ML estimates for real and hypothetical materials (not first-principles results)

Formula	Symmetry	System	Method	Remark	Result
Cd₇LiLu₁₄NaS₃₁	P1	-	ML-r²SCAN0	-	static k value 12.0
LiAs	P212121	neutral Li vacancy, Li-rich	ML-r2SCAN	-	ΔEf 1.72 eV
Dy₂GeO₆Pd	P2₁/c	300 K	ML-r2SCAN	-	kL (no isotope scattering) 6.3 W/(m K)
monolayer antimonene on PdBi2	-	-	ML-r²SCAN+rVV10 with HSE06 band edges	this method failed a lab check	n-SBH 0.55 eV
TaCr₂/c-BN (001) interface	-	-	ML-r2SCAN	-	interfacial energy γ 3.77 J m⁻²
solid solution of technetium in copper at a temperature of 900 K	-	-	ML-r2SCAN	-	ΔG_seg at grain boundaries -0.29 eV
Cmcm HfGe2(010) on I-42d AgGaS2(110), fit 4	-	-	ML-r²SCAN+rVV10 with HSE06 band edges	this method failed a lab check	n-SBH 0.68 eV
CdMg₂Se₃(110)	Cmc2₁	-	ML-r2SCAN	-	IP 6.52 eV
LaGa	Cmcm	(010) surface	ML-r2SCAN	-	work function Φ 2.47 eV
Ba₃Se₄Zn	P4̄m2	-	ML-HSE06	-	formation energy -1.86 eV per atom
interface of Zn₀.₁₈₇₅Cd₀.₈₁₂₅Se with InAs₀.₈₇₅P₀.₁₂₅ (substrate: InAs₀.₇₅P₀.₂₅(001))	-	-	ML-HSE06 + SOC	this method failed a lab check	conduction band offset Ec(InAs₀.₈₇₅P₀.₁₂₅) − Ec(Zn₀.₁₈₇₅Cd₀.₈₁₂₅Se) -0.28 eV
non-crystalline 63Al₂O₃·31.9SiO₂·5Sc₂O₃	-	-	ML-r²SCAN+rVV10	a learned potential made the glass	elastic modulus 134 GPa
MgSb4S7	P-3m1	-	ML-r²SCAN+rVV10	without LO-TO splitting	ω_max(Γ) 330 cm⁻¹
Cl₅HHgLi₂Ni₅S₅	Pmn2₁	-	ML-HSE06	-	estimated VBM–CBM gap 2.07 eV
GeW₂	I4/mmm	-	ML-r2SCAN	-	estimated VBM–CBM gap 0.00 eV
Ag₆SnZn₅	P2/m	-	ML-r2SCAN	-	Drude plasma frequency 7.09 eV
AsBa₄Cl₂N	C222₁	-	ML-r²SCAN+rVV10	-	electron effective mass 0.63 m₀
non-crystalline Ga₂₁Ge₃₀S₄₉	-	-	ML-r²SCAN+D3	a learned potential made the glass	formation energy E_f -0.35 eV per atom
YBiWO6	P-31c	-	ML-r2SCAN	-	electron effective mass 0.84 m₀
non-crystalline Ge₀.₅₈Al₀.₄₂O₀.₉₇₁N₀.₅₄₆	-	-	ML-r2SCAN	a learned potential made the glass	formation energy E_f -1.89 eV per atom
HfNi₆P₃Ta₄	F222	-	ML-r2SCAN	without LO-TO splitting	ω_max(Γ) 412 cm⁻¹
interface of Al₀.₁₈₇₅Ga₀.₈₁₂₅N with AlSb (substrate: GaN(0001))	-	-	ML-HSE06 + SOC	this method failed a lab check	conduction band offset Ec(AlSb) − Ec(Al₀.₁₈₇₅Ga₀.₈₁₂₅N) -0.28 eV
MoO(SO4)2	P21/c	-	ML-r²SCAN and r²SCAN+rVV10	-	static k value 5.72
non-crystalline 50.8Al₂O₃·30.5SiO₂·11.9Ta₂O₅·6.8La₂O₃	-	-	ML-r2SCAN	a learned potential made the glass	formation energy E_f -3.12 eV per atom
NiSi₂ (111)/monolayer ZrNCl junction	-	-	ML-r²SCAN+rVV10	-	unrelaxed W_sep 0.27 J m⁻²
BiSb(011̄2)	R3m	-	ML-rev-vdW-DF2	-	γ_surf 0.47 J m⁻²
C₆H₁₀NTbO₉S	P1̄	-	ML-r²SCAN+rVV10	-	electron effective mass 10.5 m₀
non-crystalline 60Sc₂O₃·40Al₂O₃	-	-	ML-r²SCAN+rVV10	a learned potential made the glass	density 3.57 g cm⁻³
CdF₈Na₂U	I4̄m2	neutral V_Cd defect, Cd-rich	ML-r²SCAN+U	-	ΔEf 3.37 eV
O₂₂Si₈Ti₃	P4/n	-	ML-HSEsol	-	estimated VBM–CBM gap 5.06 eV
tetragonal ZnF₂ (101) deposited on tetragonal TiAl (101), coincidence cell 3	-	-	ML-r²SCAN+rVV10	this method failed a lab check	W_sep 2.38 J m⁻²
Ca₆NiTiZr	P2/c	-	ML-r2SCAN	-	estimated VBM–CBM gap 0.00 eV